formula & space group & theory & states at Fermi level with spin-orbit coupling [per eV per atom] \\
\hline
Zr6As5Te & C2/m & ML-r²SCAN+rVV10 & 0.476 \\